# Machine-learning estimates for possibly hypothetical materials (not simulated directly)

Calculations on the (110) face of barium diiodide in Pnma, orthorhombic with ML-r2SCAN+rVV10 yield a valence band maximum below the vacuum level of 6.4 eV.

Calculations on MgSnF₅ in C2/c, monoclinic with ML-r2SCAN+U and HSE06 yield a static relative permittivity of 9.

With ML-DFT-HSE06, we obtain for a carbon atom occupying an arsenic lattice site (C_As) in AuGeAs in C2, monoclinic (remark: further charges may be stable) a charge-state transition level (+1/0) referenced to the VBM of 0.0 eV.

With ML-r2SCAN+rVV10 with HSE06 band edges, we obtain for Pm-3m RbCaF₃ (110) on a R-3c GaBO₃ (10-11) substrate a valence-band edge of RbCaF₃ above that of GaBO₃ of -1.6 eV.

With ML-DFT-r2SCAN, we obtain for ordered Ba₀.₅Sr₁.₅Sn in Pmc2₁, orthorhombic (remark: without LO-TO splitting) a top zone-centre optical mode of 139 cm-1.

Calculations on amorphous Ge30Si11As15Se44 with an ML model of a learned potential yield a mass density (ρ) of 4.2 g/cm³.

Calculations on amorphous Hf84Zr9La7 oxide with ML-r2SCAN with HSE06's shift (remark: a learned potential made the glass; this method failed a lab check) yield an estimated Tauc band gap of 5.4 eV.

With ML-r2SCAN+rVV10 with HSE06 band edges, we obtain for R-3 NaBiO₃ (0001) on a R-3m RbDyO₂ (10-14) substrate, fit 2 (remark: 4f levels left out) a valence-band edge of NaBiO₃ above that of RbDyO₂ of -2.0 eV.